# Machine-learning estimates

Within ML-r²SCAN+rVV10 with HSE06 band edges, I-42d ZnSnP2 (110) grown on R3m SrTiO3 (11-20) is found to have a valence offset (film less substrate) of 3.0 eV.
SnDy3SiS7 [P63] was studied in ML-DFT (r2SCAN) (remark: without LO-TO splitting), where its highest zone-center phonon equals 535 cm⁻¹.
Si0.77K0.16P0.07O1.8 glass was studied in ML-DFT (r2SCAN) (remark: a learned potential made the glass), where its static dielectric constant equals 4.8.
the Cu(O) alloy at 750 K was studied in ML-DFT (r2SCAN), where its free energy of segregation to grain boundaries equals -0.8 eV.
the amorphous ZrO2–Ta3Bi interface was studied in ML-DFT (r2SCAN) (remark: a learned potential made the glass), where its unrelaxed work of separation equals 0.8 J/m².
amorphous Ag73In20Zr7 oxide was studied in ML-r²SCAN+rVV10 (remark: a learned potential made the glass), where its formation energy equals -1.2 eV/atom.
Within ML-DFT (r2SCAN), La3B2N5 [P21/c] is found to have an electronic permittivity by r2SCAN of 6.9.
Co3Mo6P10 (cobalt molybdenum phosphide) [Pnma] was studied in ML-DFT (r2SCAN), where its shear modulus equals 125 GPa.
Within ML-DFT (r2SCAN), amorphous Ta94Sc6 oxide (remark: a learned potential made the glass) is found to have a static dielectric constant of 19.
The Ru–Mg antisite pair in ScMgRu intermetallic [Cmcm] (charge: 0) was studied in ML-DFT (r2SCAN), where its energy to exchange two nearby atoms equals 1.6 eV.
Within ML-r²SCAN+rVV10, the (10-1) surface of ScSb3S6 [P21/m] is found to have an ionization energy of 5.2 eV.
Within ML-DFT (r2SCAN), silicon aluminum boron oxynitride glass (Si0.62Al0.19B0.19O0.69N0.747) (remark: a learned potential made the glass) is found to have a static dielectric constant of 6.6.
Within ML-DFT (r2SCAN), Ti0.43Hf0.34Sc0.23O1.89 glass (remark: a learned potential made the glass) is found to have a static dielectric constant of 23.
LaAlS3 (lanthanum aluminum sulfide) [Cc] was studied in an ML model of a calculation of effective masses (r²SCAN on HSE06's structure, without spin-orbit coupling), where its mean hole mass equals 1.6 mₑ.
YBiW3O12 (yttrium bismuth tungsten oxide) [P-1] was studied in ML-r²SCAN+U, where its predicted band gap equals 3.4 eV.
Within ML-r²SCAN+rVV10 with HSE06 band edges, the Y (0001)/1L GaS contact (remark: this method failed a lab check) is found to have an electron barrier of 1.6 eV.
a P41212 Ti5Si4 (101)/P42/mnm CrO2 (110) junction was studied in ML-r²SCAN+rVV10 (remark: this method failed a lab check), where its work of separation equals 4.5 J/m².
SrSn2Se3 (strontium tin selenide) [Pmc21] was studied in ML-DFT (r2SCAN), where its electronic permittivity by r2SCAN equals 12.
Within ML-DFT (r2SCAN), Co2Y2Ge2C [C2/m] is found to have a predicted band gap of 0.0 eV.
P-3m1 CaMg2N2 (0001) grown on Pnnm In4Se3 (010) was studied in ML-r²SCAN+rVV10 with HSE06 band edges, where its valence offset (film less substrate) equals -0.2 eV.
Cu (001)/TiO2 (001) (brookite structure) was studied in ML-r²SCAN+rVV10 (remark: this method failed a lab check), where its work of separation equals 1.1 J/m².
Within ML-DFT (r2SCAN), RbLiCeO3 [Cmcm] is found to have a hole mass of 4 m_e.
Within ML-r²SCAN+rVV10, V (110)/V-terminated VB2 (0001) (aluminium diboride type) (remark: this method failed a lab check) is found to have a work of separation of 5.7 J/m².
amorphous Sc0.8Hf0.2O1.37N0.15 on GaN was studied in ML-r²SCAN with hybrid band edges (remark: a learned potential made the glass; this method failed a lab check), where its electron barrier equals 1.5 eV.
The (1 0 -2) face of YSc3Ga12N16 (yttrium scandium gallium nitride) [P21] was studied in ML-DFT (r2SCAN), where its ionization energy equals 4.9 eV.
Within ML-hybrid DFT (HSE06), amorphous Sb67Al21La12 oxide (remark: a learned potential made the glass) is found to have a predicted gap with tail states of 3.9 eV.
Within ML-r²SCAN+rVV10, the (0 1 0) face of PrGaGe2 (praseodymium gallium germanide) [Cmcm] is found to have a work function of 4.8 eV.
tellurium boron oxynitride glass (Te0.88B0.12O1.094N0.564) was studied in ML-r²SCAN+rVV10 (remark: a learned potential made the glass), where its density equals 5.1 g/cm³.
the β-AlIn0.5Ga0.5O3/β-Al1.25In0.5Ga0.25O3 heterojunction, (001) orientation, at the in-plane lattice constant of β-Al0.75In0.25GaO3 was studied in an ML model of a dielectric-dependent hybrid + SOC (remark: this method failed a lab check), where its hole barrier from the first layer into the second equals 0.1 eV.
Within ML-DFT (r2SCAN), AuZn3Ga intermetallic [P21] (remark: without LO-TO splitting) is found to have a highest zone-center phonon of 217 cm⁻¹.
Within ML-r²SCAN+rVV10, BaH3IO6 [R3] is found to have a bulk modulus of 47 GPa.
AgGa5Y4 intermetallic [C2/m] was studied in ML-DFT (r2SCAN), where its formation energy equals -0.6 eV per atom.